Approximate values from a learned model for materials that may not exist:

Calculations on AlRhZrO5 (Cc) with ML-rev-vdW-DF2 yield a magnetization M of 0.00 μB per atom.

Calculations on TaZrAl (Amm2) with ML-DFT-r2SCAN yield a v_t of 3.0 km/s.

Calculations on La4Ru2PtIn (R-3m) with ML-DFT-r2SCAN yield a reflectance dip wavelength of 553 nm.

Calculations on NiFeZnAl (R-3m) with ML-DFT-r2SCAN yield a longitudinal sound velocity of 5.7 km/s.

Calculations on Sr2Sc2Nb3Sn5Sb3 (P3) with ML-DFT-r2SCAN yield a volumetric mass density of 6.5 g cm⁻³.

With ML-DFT-r2SCAN, we obtain for the neutral Vac_B defect in SrGa2O(BO3)2 (R-3c) (B-rich) a formation energy of the unrelaxed defect of 12 eV.

With ML-DFT-r2SCAN, we obtain for HMgF3 (Cmcm) (at 300 kelvin) a lattice thermal conductivity κ_L of 8 W/m·K.

Calculations on Ca2Al2GaAu4 (Cmce) with ML-DFT-r2SCAN yield a product of resistivity and mean free path of 18 ×10⁻¹⁶ Ω m².